Machine-learning estimates, not calculations

- zinc-blende CdTe (F-43m), nearest-neighbour pair of the C_Cd substitutional defect and the Ti_Cd substitutional defect: surrogate HSE06 (remark: shallow levels aren't counted) E(+2/0) − E_VBM 0.92 eV
- 4H-SiC (P63mc), complex of aluminum substituting for carbon and an arsenic atom occupying a silicon site: ML-HSE06 (remark: shallow levels aren't counted) +2/+1 charge-state transition energy above the VBM 0.33 eV
- CaF2 (Fm-3m), Ge at a Ca site paired with substitutional S on the F sublattice: ML-estimated HSE06 (remark: shallow levels aren't counted) location of ε(+1/-1) above the valence band edge 5.74 eV
- C (Fd-3m), C interstitial next to Na at an interstitial site: ML-HSE06 (remark: shallow levels aren't counted) thermodynamic charge transition level (+1/0) from the valence band 2.4 eV